cubic Os4Zr8S3Br in Fm-3m, No. 225 was studied in ML-r²SCAN, where its enthalpy of formation equals -0.95 eV atom⁻¹.
Within ML-r²SCAN, tetragonal InSm2Ge2 in P4/mbm, No. 127 is found to have an enthalpy of formation of -0.82 eV atom⁻¹.
rhombohedral SiSe2O6 in R3, No. 146 was studied in ML-r2SCAN+rVV10, where its enthalpy of formation equals -1.47 eV atom⁻¹.
Within ML-r²SCAN, orthorhombic Zn5Sc6O in Cmmm, No. 65 is found to have an enthalpy of formation of -0.83 eV atom⁻¹.
Within ML-rev-vdW-DF2, rhombohedral Ga6La4Se3S4 in R-3m, No. 166 is found to have an enthalpy of formation of -1.33 eV atom⁻¹.
Within ML-r2SCAN+rVV10, triclinic C24H48N2O2 in P-1, No. 2 is found to have an enthalpy of formation of -0.19 eV atom⁻¹.
Within ML-r2SCAN+U, monoclinic PtNiDy2O6 in P21/c, No. 14 is found to have an enthalpy of formation of -2.50 eV atom⁻¹.
Within ML-r²SCAN, tetragonal PtNi2Ge in I4/mcm, No. 140 is found to have an enthalpy of formation of -0.27 eV atom⁻¹.
Within ML-r²SCAN, tetragonal Ti3ScZr4Si3Ge in P4/mmm, No. 123 is found to have an enthalpy of formation of -0.77 eV atom⁻¹.
Within ML-r2SCAN+rVV10, triclinic Sn2Pu2Te3Se3 in P-1, No. 2 is found to have an enthalpy of formation of -0.99 eV atom⁻¹.
orthorhombic NiCuCoVTaSb in Amm2, No. 38 was studied in ML-r²SCAN, where its enthalpy of formation equals -0.15 eV atom⁻¹.
tetragonal InCu5Te4 in P4/mmm, No. 123 was studied in ML-r2SCAN+rVV10, where its enthalpy of formation equals 0.00 eV atom⁻¹.